Estimated by a model fitted to DFT

| crystal | system | method | complex binding energy for Va_{Sn}⁰ + Clᵢ¹⁺ -> (Va_{Sn}-Clᵢ)¹⁺ (isolated defects minus complex) [eV] |
|---|---|---|---|
| cassiterite (O₂Sn) | Cl at an interstitial site next to a vacant Sn site | ML-HSE06 hybrid DFT | 2.4 |